Predictions of a model fitted to DFT for known or invented materials (not calculations):

Ag2MgSiTe3S [Cm], interstitial H, in the growth that favours it most; ML-r2SCAN with HSE06 band edges (remark: further charges may be stable); formation energy with Fermi level at valence band top (charge -1) 2.26 eV
C10H11SrNO8 [P-1]; ML-r2SCAN with spin–orbit coupling; conduction spin splitting 0.0 meV
AgOTeY [#4]; ML-r2SCAN+rVV10 and r2SCAN; largest thickness coupling k2 0.80 %
GePtS₂Se [#12]; ML-r2SCAN+rVV10 shifted to the HSE06 gap; onset of direct absorption at 10 per μm 2.88 eV
As₄Ga₃GdO₁₂ [#155]; ML-r2SCAN shifted to the HSE06 gap; efficiency of an ideal solar cell 0.5 μm thick by direct absorption 0.0 %
strontium bismuth oxide Sr₂Bi₂O₇ [#74]; ML-r2SCAN meta-GGA; elastic constant (C33) 200 GPa
intermetallic Sr₂MnAgAu₂ [#187]; ML-r2SCAN meta-GGA; interband ε2 (2 eV) 12.4
CoGa₂InMo₄O₁₆ [#3]; ML-r2SCAN+U and HSE06; largest shear d 7.6 pC/N
Mn2SbPd9Pb6 [P4mm]; ML-r2SCAN meta-GGA; volume 19.6 Å³ per atom
intermetallic TiAgAu [#129]; ML-r2SCAN meta-GGA; states at Fermi level with spin-orbit coupling 0.412 per eV per atom
Mn3Pd12Ge [P4/mmm]; ML-r2SCAN meta-GGA; spin polarisation of current 22 %
O₈Si₂V₃ [#71]; ML-r2SCAN+U+rVV10 and HSE06; ionic permittivity 5.9
As₅Nb₅Pd₂Rh₃ [#21]; ML-r2SCAN meta-GGA; elastic constant (C12) 141 GPa
barium calcium sulfide Ba₅CaS₆ [#12]; ML-r2SCAN+rVV10 and r2SCAN; strongest infrared line's intensity 1078 km/mol
bismuth yttrium selenide BiYSe₃ [#11]; ML-r2SCAN+rVV10; elastic constant (C66) 20.9 GPa
strontium lanthanum indium sulfide SrLaInS₄ [#62], temp. 300 K; ML-r2SCAN meta-GGA; frequency below which heat is carried (50%) 35.1 cm-1